# Machine-learning estimates for possibly hypothetical materials

We ran ML-DFT-r2SCAN on Cr24Co3IrRh4 (space group P4/mmm) and found that its reflectance (550 nm) is 57.9 %.

When P6H8ClMgO (space group P21/c) is calculated with ML-DFT-HSE06, the estimated band gap with spin-orbit coupling is 3.84 eV.